Machine-learning estimates, not calculations

[surrogate r2SCAN+rVV10] MoS2(0001) (R3m) on a KZnF3(110) (Pm-3m) substrate: work of interfacial separation = 0.25 J m-2
[surrogate r2SCAN+rVV10] RuAl(100) (Pm-3m) on a GeS(100) (Pnma) substrate (remark: this method failed a lab check: work of separation): work of interfacial separation = 3.47 J m-2